These calculated values have been blurred a little, so none is exact

approximate HSE06 predicts that the Al_C-Be_C complex in diamond has a complex binding energy for total charge +1 of 5.33 eV.
approximate HSE06 predicts that B at a Si site next to substitutional Ga on the Si sublattice in α-quartz SiO2 (remark: the host may rearrange around B_Si–Ga_Si(0)) has a location of ε(0/-1) above the valence band edge of 1.5 eV.
approximate HSE06 predicts that the N_Se-Ta_W pair in bulk 2H-WSe2 has a defect-pair binding energy for N_Se(-1) + Ta_W(-1) → N_Se–Ta_W(-2) of -0.93 eV.
approximate HSE06 gives Ga vacancy in InGaZnO4 in P2/m (an ordered alloy) (remark: the host may rearrange around v_Ga(0); v_Ga can rearrange into a lower defect) a ε(0/-3) − E_V of 2.31 eV.